ML-evGW0 predicts that orthorhombic BaLaAgS$_3$ (Pnma, orthorhombic) has an estimated band gap of 3.17 eV. ML-r2SCAN+rVV10 predicts that cubic thallium(I) hexafluorosilicate(111) (Fm-3m, cubic) has an ionization potential (IP) of 7.49 eV. ML-r2SCAN predicts that rhombohedral cesium hydrogen difluoride(11-20) (R-3m, rhombohedral) (from the bulk band edges) has an ionization potential (IP) of 7.65 eV. ML-r2SCAN+rVV10 predicts that orthorhombic Rb$_7$Ta$_2$FeTe$_2$S$_8$ (Pnma, orthorhombic) has a bulk modulus B$_0$ of 17.6 GPa. ML-r2SCAN gives monoclinic CaLa$_2$HfO$_6$(10-1) (P2$_1$/c, monoclinic) (from the bulk band edges) an ionization potential (IP) of 5.71 eV. ML-r2SCAN+rVV10 with HSE06 band edges predicts that the rhombohedral Sb$_2$Te$_3$ (0001)/cubic MgSe (100) heterointerface has a valence band step from the substrate to the film of 0.57 eV. ML-r2SCAN gives the point defect $\mathrm{V_{O}}^{0}$ in monoclinic C$_8$H$_{20}$NiO$_8$ (Pm, monoclinic) (under oxygen-rich conditions) a formation energy E$_f$ of 3.45 eV. ML-r2SCAN+rVV10 with HSE06 band edges predicts that the cubic Ta (110)/orthorhombic GeAsSe (001) interface, lattice match 2 (remark: this method failed a lab check) has a Schottky barrier Φ$_n$ of 1.32 eV. ML-r2SCAN gives Ti4Al2O (C2/m) (remark: without LO-TO splitting) a maximum zone-center phonon frequency (no LO-TO splitting) of 528 1/cm. ML-r2SCAN with HSE06 band edges gives the point defect $\mathrm{Cl_{O}}$ in orthorhombic germania (Pbcn, orthorhombic) (remark: further charges may be stable) a donor level (0/+) above E$_v$ of 3.95 eV. an ML model of a dielectric-dependent hybrid + spin-orbit coupling gives NaTa0.75Sb0.25O3/NaNbO3 on SrZr0.75Sn0.25O3(001) (remark: this method failed a lab check) a valence band step from the second layer to the first layer of -0.34 eV. ML-r2SCAN predicts that orthorhombic CaZnSiO$_4$ (Cmcm, orthorhombic) has a valence-band hole effective mass of 2.17 m_e. ML-r2SCAN+D3 predicts that Ge$_{33}$Ga$_{12}$Sb$_3$S$_{52}$ glass (remark: a learned potential made the glass) has an energy of formation of -0.30 eV/atom. ML-r2SCAN with HSE06's shift gives 43ZrO$_2$–22SrO–20TiO$_2$–15SiO$_2$ glass (mol%) (remark: a learned potential made the glass; this method failed a lab check) an estimated band gap energy by the Tauc method of 4.63 eV. ML-r2SCAN+rVV10 with HSE06 band edges predicts that the point defect $\mathrm{Li_{Cd}}$ in CsNiCl3-type caesium cadmium bromide (remark: further charges may be stable) has an acceptor level (-/0) above E$_v$ of 1.06 eV. ML-r2SCAN+U predicts that a pair of Co_Hf and Hf_Co antisite defects in rhombohedral CoHfO$_3$ (R-3, rhombohedral) (charge: 0) has a formation energy of a pair of neighbouring anti-site defects of 1.44 eV. ML-r2SCAN+U gives Zn3Cd3TeWO12 (R3) an elastic shear modulus of 47.6 GPa. ML-r2SCAN+rVV10 predicts that 92.3Ta$_2$O$_5$–7.7ZnO glass (mol%) (remark: a learned potential made the glass) has a mass density of 7.48 g/cm^3. ML-r2SCAN+rVV10 predicts that monoclinic La$_2$SiO$_5$ (10-1) deposited on hexagonal Ta$_2$AlC (0001) (remark: this method failed a lab check) has a work of separation (WoS) of 1.86 J/m^2. ML-r2SCAN with HSE06's shift predicts that amorphous Mg56Si24B20 oxide (remark: a learned potential made the glass; this method failed a lab check) has an estimated band gap energy by the Tauc method of 5.77 eV. ML-r2SCAN with HSE06 band edges predicts that O vacancy in Mg2RuO4 (C2/m) (remark: further charges may be stable) has a donor level (0/+) above E$_v$ of 1.12 eV. ML-r2SCAN+rVV10 predicts that rhombohedral As$_5$Se$_8$(0001) (R-3m, rhombohedral) has a surface energy per unit area of 0.18 J/m^2. ML-r2SCAN predicts that triclinic AlZn$_2$Si$_2$Ni$_5$(001) (P1, triclinic) has an E$_{vac}$ − E$_F$ of 4.51 eV. ML-r2SCAN+rVV10 with HSE06 band edges predicts that the point defect $\mathrm{In_{Cd}}$ in rhombohedral HgCdTeSe (R3m, rhombohedral) (defect formation energy minimized over growth conditions) (remark: further charges may be stable) has a formation energy for E$_F$ in the middle of the band gap of -0.10 eV.